# Output of a DFT surrogate for real and hypothetical materials (not simulated directly)

ML-HSE06+SOC run on GaAs0.25P0.75/In0.1875Al0.8125As on InP(001) (remark: this method failed a lab check) finished: valence band offset ΔE_v (positive if lower in In0.1875Al0.8125As) = 0.38 eV
ML-HSE06+SOC run on In0.5Al0.1875Ga0.3125Sb/Hg0.6875Cd0.3125S0.0625Te0.9375 heterostructure on CdTe(001) (remark: this method failed a lab check) finished: valence band offset ΔE_v (positive if lower in Hg0.6875Cd0.3125S0.0625Te0.9375) = 0.25 eV
ML-HSE06+SOC run on GaAs1−xSbx (x = 0.125)/In0.875Al0.125As0.5625Sb0.4375 heterostructure on InAs(001) (remark: this method failed a lab check) finished: valence band offset ΔE_v (positive if lower in In0.875Al0.125As0.5625Sb0.4375) = 0.02 eV
ML-HSE06+SOC run on In0.8125Ga0.1875As0.1875P0.6875Sb0.125/GaAs1−xSbx (x = 0.375) heterostructure on In0.25Ga0.75As(001) (remark: this method failed a lab check) finished: valence band offset ΔE_v (positive if lower in GaAs0.625Sb0.375) = -0.34 eV